Surrogate-model predictions

We ran surrogate r2SCAN+rVV10 on a PtIn2 (110) [Fm-3m]/TaNi3 (010) [Pmmn] junction and found that its separation work is 3.39 J m⁻². We ran surrogate r2SCAN+rVV10 on P4/mcc TaTe4(100) on Pnnm CaBr2(010) (remark: this method failed a lab check: work of separation) and found that its separation work is 0.18 J m⁻².